Surrogate-model predictions

Calculations on the tetragonal Cu2CdSnS4(001)/orthorhombic perovskite BaTiO3(010) interface with estimated r²SCAN+rVV10 yield a work of separation of 0.56 J/m².

Calculations on Au(001) on TiSi2(010) (C49 structure) with estimated r²SCAN+rVV10 (remark: this method has passed no lab check, and failed one on pairs that react) yield a work of separation of 2.84 J/m².